Rough figures, taken from calculations and perturbed at random

Formula, Space group, System, Functional, Remark, Result
zinc-blende aluminium arsenide, F-43m, "interstitial vanadium diffusion, 2+ charge state, unpaired electrons: 3", approximate DFT-HSE06, -, Em (3D) 1.88 eV
MoS2, P63/mmc, "Ru migration by the interstitial mechanism, bulk 2H, charge 0", approximate DFT-r2SCAN, "At the highest saddle the closed shell isn't the lowest electronic state; If the spin changes on the way, to 2 unpaired electrons, the barrier in r2SCAN could be as low as 0.87 eV; If the spin changes on the way, to 2 unpaired electrons, the barrier in HSE06 could be as low as 0.78 eV", Em in the (0 0 1) plane 1.12 eV
AlN, P63mc, "C migration by the vacancy mechanism, wurtzite, on N's site, paired with a vacancy of N, charge +2", approximate DFT-r2SCAN, -, Em in the (0 0 1) plane 2.85 eV
SrTiO3, I4/mcm, "Si migration by the interstitial mechanism, tetragonal, charge +4", approximate DFT-r2SCAN, -, Em (3D) 1.38 eV